These calculated values have been blurred a little, so none is exact

{"formula": "monoclinic HfO2", "case": "Ca on Hf's site next to Ca on Hf's site", "xc": "approximate HSE06", "remark": "the host may rearrange around Ca_Hf–Ca_Hf(0); the host may rearrange around Ca_Hf(0)", "energy released by the reaction Ca_Hf(0) + Ca_Hf(0) → Ca_Hf–Ca_Hf(0) [eV]": 0.74}